Estimated by a model fitted to DFT

ML-r2SCAN+rVV10 run on Fm-3m YN(100) on Fd-3m Co3O4(100) finished: W_sep = 2.67 J m⁻²
ML-r2SCAN+rVV10 run on antimony (0001) coating on niobium disilicide (0001) (C40 type) (remark: this method has passed no lab check, and failed one on pairs that react) finished: W_sep = 1.22 J m⁻²